All results below come from a machine-learned surrogate that estimates what the named method would give; none is a calculation or measurement. Some random noise has been added.

Going by estimated r2SCAN, the work of separation (relaxed, with the impurity staying on whichever surface gives the lower energy) for SrO-ended SrTiO3(001) (cubic perovskite structure) covered first with 0.89 ML of O and then with W(110) (remark: not checked against measurements) should be 0.5 J/m2.
If you need the impurity-modified work of separation for the W(110)/HfO2(210) (polar orthorhombic hafnia structure) boundary decorated with Si at a dose of 6.1e14 cm^-2 (remark: not checked against measurements), estimated r2SCAN gives 0.76 J/m².
The estimated r2SCAN+rVV10 relaxed work of adhesion for Pb(111) on scheelite-type CaMoO4(112) with an amount of B equivalent to 1.43 ML between them (remark: this method failed a lab check: a work of adhesion's change between two substrates) is about 0.3 J/m².
The relaxed interfacial work of separation that estimated r2SCAN+rVV10 assigns to the Sn(100)/fluorite-type CoSi2(111) junction incorporating N at 2.5 atoms per nm² (remark: this method has passed no lab check, and failed one on pairs that react) is 1.68 J/m².
Going by estimated r2SCAN, the work of separation for the Mo(110)/CrB-type NbB(111) junction incorporating C at a coverage of 1/2 ML (remark: not checked against measurements) should be 4.2 J/m2.
The table lists the estimated r2SCAN interfacial work of separation for Au(001) bonded to TaB(101) (CrB structure) with a sheet density of 8.9e14 C atoms per cm² in between (remark: not checked against measurements) as about 1.51 J/m².
Estimated r2SCAN relaxed interfacial work of separation for Ta(110)/Al2O3(11-20) (corundum structure) with an amount of B equivalent to 2/3 ML between film and substrate (remark: not checked against measurements): 1.3 J/m².
[estimated r2SCAN+rVV10] The relaxed adhesion energy (work per area to split the interface, minimized over which surface keeps the impurity) for rock salt-type TiN(001) coated with Ir(001), with 3.7e14 H atoms per square centimetre at the boundary (remark: this method has passed no lab check, and failed one on pairs that react) is about 2.8 J/m2.
Based on estimated r2SCAN, the relaxed separation work for a layer of Nb(110) on a substrate of CrB-type NbB(111) with 12.1 Cr atoms per square nanometre sandwiched between them (remark: not checked against measurements) is estimated at about 4.3 J/m2.
In the case of Ti(0001) on Al-ended Ti2AlC(0001) (211 MAX structure) with 10.6 N atoms per square nanometre trapped beneath the film (remark: not checked against measurements), the relaxed interfacial work of separation from estimated r2SCAN is 1.3 J/m².
Applied to rock salt-type NaF(001) covered first with 3.6e14 Cl atoms per square centimetre and then with W(110) (remark: not checked against measurements), estimated r2SCAN gives the film-substrate work of separation (including relaxation, with the impurity remaining on the surface where it is more stable) as 0.1 J/m².
In the case of the CuAu(101)/TiSi(210) (FeB structure) stack with P impurities at 6.2e14 cm⁻² between the layers (remark: this method has passed no lab check, and failed one on pairs that react), the relaxed work of adhesion from estimated r2SCAN+rVV10 is 1.53 J/m2.
The short answer is that the estimated r2SCAN+rVV10 relaxed work of separation (impurity left on the energetically preferred surface) for the Rh(111)/LaAlO3(10-10) (rhombohedral perovskite structure) boundary decorated with a sheet density of 6.4e14 B atoms per cm² (remark: this method failed a lab check: a work of adhesion's change between two substrates) is 1.6 J/m2.
The estimated r2SCAN data give the relaxed work of separation (impurity left on the energetically preferred surface) for the In(101)/ZrC(110) (rock salt structure) interface with 4.8e14 N atoms per square centimetre (remark: not checked against measurements) as 1.1 J/m².
Based on estimated r2SCAN, the work of adhesion (energy per area to part the interface into relaxed surfaces, leaving the impurity where the energy is lower) for Sn(100)/β-YF3-type YF3(010) with 9.9 O atoms per square nanometre between film and substrate (remark: not checked against measurements) is estimated at about 0.36 J/m².
Applied to Mo(110) on LaAlO3(10-14) (rhombohedral perovskite structure) with 1.2e15 B atoms per square centimetre where the two meet (remark: not checked against measurements), estimated r2SCAN gives the relaxed separation energy per unit area as 1.1 J/m².
